Estimates for ideal, clean interfaces

formula, method, remark, work of separation [J/m²]
L12 NbRh3(111)/B2 ErMg(111), surrogate r²SCAN+rVV10, -, 3.79
antifluorite Rh2P(111)/orthorhombic Ag3PS4(010), surrogate r²SCAN+rVV10, this method failed a lab check: work of separation, 1.35
Fd-3m HfMo2(110) on P6/mmm LaGa2(0001), surrogate r²SCAN+rVV10, -, 3.78
trigonal PtS2(0001)/SnSe(100) (Pnma), surrogate r²SCAN+rVV10, -, 0.4
cubic TaN(100)/hexagonal CdS(11-20), surrogate r²SCAN+rVV10, this method failed a lab check: work of separation, 1.09
Ibam Ba2ZnAs2(010) on P63/mmc InGaO3(10-12), surrogate r²SCAN+rVV10, -, 1.09
tetragonal Mo5Ge3(110)/tetragonal Ti3Ge(110), surrogate r²SCAN+rVV10, -, 3.9
P63/mmc CuS(0001) on P63/mcm Nb5N6(0001), surrogate r²SCAN+rVV10, -, 2.67
corundum-type Al2O3(0001)–K(110) interface, surrogate r²SCAN+rVV10, this method failed a lab check: a work of adhesion's change between two substrates, 0.81
Pm-3n V3Sn(110) on Pbcn V2C(010), surrogate r²SCAN+rVV10, -, 6.14
tetragonal MoSi2(001)/L21 Co2FeAl(110), surrogate r²SCAN+rVV10, -, 3.89
hexagonal WB2(0001)/α-Li3N(10-10), surrogate r²SCAN+rVV10, this method failed a lab check: work of separation, 2.28